Estimates, from a fitted model

For each compound: ML-estimated fundamental gap [eV]; ML-estimated formation enthalpy [eV/atom]; ML-estimated highest phonon frequency [meV]; ML-estimated Debye temperature [K]; ML-estimated hardness [GPa]
Er$_{2}$OTe$_{2}$ 1.31 -2.35 49.5 202 3.51
La$_{0.18}$Y$_{0.82}$H$_{3}$ 2.42 -0.62 203 495 5.7
AsKS$_{2}$ 2.23 -0.73 49.0 188 0.57
Ca$_{10}$H$_{2}$O$_{26}$Ta$_{6}$ 4.86 -3.19 153 428 7.0
K$_{2}$O$_{8}$PbSe$_{2}$ 4.09 -1.34 106 263 1.46
Ce2TlO8 (P4/mmm) 2.38 -2.29 97.7 300 5.4
tetragonal Ca$_{3}$O$_{5}$TeYb$_{2}$ (P4/mmm) 2.98 -3.23 72.0 343 6.8
MgS0.3Te0.7 3.44 -1.24 40.3 226 1.31
Ba$_{3}$I$_{2}$Se$_{4}$ 2.01 -1.73 28.1 160 1.29
Ca$_{0.99}$Lu$_{0.01}$C$_{2}$ 2.98 -0.15 234 327 3.04
PbRb$_{2}$S$_{3}$ 1.81 -0.89 44.2 146 0.96
orthorhombic KRbSe (Cmcm) 2.56 -1.31 15.9 165 0.415
trigonal Ho$_{2}$Br$_{0.08}$S$_{0.92}$O$_{2}$ (P$\bar{3}$m1) 4.63 -3.66 61.5 381 6.4
BaGeS$_{4}$Zn 3.55 -1.28 54.9 254 2.58
Al$_{0.9}$Zn$_{0.1}$Sb$_{0.95}$Te$_{0.05}$ 1.56 -0.27 42.5 280 3.90
S3Si 2.99 -0.63 81.0 237 1.47